Surrogate-model predictions

| formula | theory | remark | work of separation [J/m²] |
|---|---|---|---|
| cubic Co2FeAl(110)/tetragonal CuInS2(101) | estimated r²SCAN+rVV10 | this method failed a lab check: work of separation | 1.76 |
| cubic Pt(111)/trigonal PtTe2(0001) | estimated r²SCAN+rVV10 | - | 1.85 |
| tetragonal Pt3Ge(112)/rhombohedral LaAlO3(10-14) | estimated r²SCAN+rVV10 | this method failed a lab check: work of separation | 1.52 |
| Cmcm TiSi2(010) on Fm-3m Cs2ZrCl6(110) | estimated r²SCAN+rVV10 | this method failed a lab check: work of separation | 0.48 |